A fitted model's guesses for materials that may not exist.

ML-r²SCAN+rVV10 run on Ba₂PtZn (P6₃/mmc) (remark: probably metallic, and in good metals electrons carry most of the heat) finished: minimum lattice thermal conductivity = 0.219 W/(m K)